According to ML-r²SCAN+rVV10, amorphous TiO₂-SiO₂-TeO₂ (29 mol% SiO₂ and 11 mol% TeO₂, balance TiO₂) (remark: a learned potential made the glass) has a density ρ of 3.51 g/cc.